Surrogate-model predictions

1. monoclinic Co2Al9(101)/trigonal CaMg2Bi2(0001) interface: ML-estimated r²SCAN+rVV10 (remark: this method failed a lab check: work of separation) work per unit area to separate the interface into two free surfaces 1.44 J m⁻²
2. cubic CdTe(100)/tetragonal Ba2SnO4(001) interface: ML-estimated r²SCAN+rVV10 work per unit area to separate the interface into two free surfaces 0.48 J m⁻²
3. tetragonal Ti5Si4(001)/tetragonal Ta2Se(001) interface: ML-estimated r²SCAN+rVV10 work per unit area to separate the interface into two free surfaces 1.31 J m⁻²
4. F-43m CdSe(110) on Fddd Sc2S3(001): ML-estimated r²SCAN+rVV10 work per unit area to separate the interface into two free surfaces 0.49 J m⁻²
5. PuBr3-type DyCl3(001)/cubic NaCl(110) interface: ML-estimated r²SCAN+rVV10 work per unit area to separate the interface into two free surfaces 0.18 J m⁻²
6. rhombohedral ZnSnF6(01-12)/orthorhombic BiVO4(010) interface: ML-estimated r²SCAN+rVV10 work per unit area to separate the interface into two free surfaces 0.74 J m⁻²
7. hexagonal Ti2InN(0001)/6H SiC(0001)B interface: ML-estimated r²SCAN+rVV10 (remark: this method failed a lab check: work of separation) work per unit area to separate the interface into two free surfaces 6.37 J m⁻²
8. monoclinic Ir4Si5(001)/fcc Rh(111) interface: ML-estimated r²SCAN+rVV10 work per unit area to separate the interface into two free surfaces 4.51 J m⁻²